# Learned estimates of DFT results for possibly hypothetical materials

Crystal & Space group & Case & Functional & Remark & Result \\
\hline
Al2HfOs & Pmmn & - & ML-r2SCAN & - & estimated band gap 0.0 eV \\
CuCoRhF6 & Pc & - & ML-r2SCAN+U & - & ΔHf -1.8 eV/atom \\
Nb3Co electrode on a-HfO2, with 7 interfacial O atoms per nm² & - & - & ML-r2SCAN & a learned potential made the glass & unrelaxed work of adhesion 3.0 J m-2 \\
Ca2O4V (201) surface & Pbam & from the bulk band edges & ML-r2SCAN+U & - & valence band maximum below the vacuum level 3.8 eV \\
KO6PdTi & P312 & Pd monovacancy (VPd) & ML-r2SCAN with HSE06 band edges & further charges may be stable & trap level Et − Ev (0/-) 1.4 eV \\
amorphous Sn46Zn37In17 oxide & - & - & ML-r2SCAN+rVV10 & a learned potential made the glass & E 115 GPa \\
AgInSe4Zn2 & I-4 & - & ML-HSE06 & - & estimated band gap 1.4 eV \\
Gd4ZrTi2Cd3Bi2O18 & P21/m & at 300 K & ML-r2SCAN & - & lattice thermal conductivity κ_pure of isotopically pure material 1.8 W/mK \\
MgSe2Zn & Cm & O-for-Se substitution (OSe), at the defect's most favorable μ limit & ML-r2SCAN+rVV10 with HSE06 band edges & further charges may be stable & defect formation energy at mid-gap 1.2 eV \\
Ge channel with an a-Y0.6La0.4O1.5 dielectric & - & - & ML-r2SCAN with hybrid band edges & a learned potential made the glass; this method failed a lab check & conduction band offset (CBO, Y0.6La0.4O1.5 relative to Ge) 2.6 eV \\
MgPd14Sb (101) surface & P4/mmm & - & ML-RPBE & - & RPBE ΔE_ads(*H) -0.5 eV \\
Al2NO3Y & Cmcm & neutral O monovacancy (VO), oxygen chemical potential at its upper limit & ML-r2SCAN & - & energy of formation 6.7 eV \\